Surrogate-model predictions for real and hypothetical materials (not simulated directly):

When a Co3Au electrode on a-Al2O3, with 4.5 interfacial O atoms per nm² is calculated with ML-r2SCAN meta-GGA (remark: a learned potential made the glass), the W_sep (unrelaxed) is 1.94 J/m^2. We ran ML-r2SCAN meta-GGA on WNiAlTi amorphous alloy (atomic ratio W:Ni:Al:Ti = 49:35:10:6) (remark: a learned potential made the glass) and found that its density is 13.87 g cm⁻³.